Estimated by a model fitted to DFT

{"formula": "InGaZnO4", "sg": "No. 10", "case": "Ge–N complex (Ge_In–N_i), alloy in an ordered configuration", "xc": "ML-predicted DFT-HSE06", "remark": "shallow levels aren't counted", "transition level ε(+/0) measured down from the CBM [eV]": 1.15}
{"formula": "α-quartz SiO2", "sg": "No. 154", "case": "Be–K complex (Be_Si–K_i)", "xc": "ML-predicted DFT-HSE06", "remark": "shallow levels aren't counted", "transition level ε(0/-) measured down from the CBM [eV]": 5.7}